Properties predicted by machine learning for materials that may not exist.

Crystal, Symmetry, Theory, Result
Pd1 Pt1 Sc2, Fm3̄m, ML-r2SCAN, Drude plasma energy ħΩ_p 6.5 eV
Ag1 As1 Fr2, Cmcm, ML-r²SCAN and r²SCAN+rVV10, clamped-ion dielectric permittivity ε(∞) 7.0